ML estimates for possibly hypothetical materials.

We ran ML-r2SCAN+rVV10 on Cs6MnBr8 (Fm-3m) and found that its hole mass is 10.1 m_e.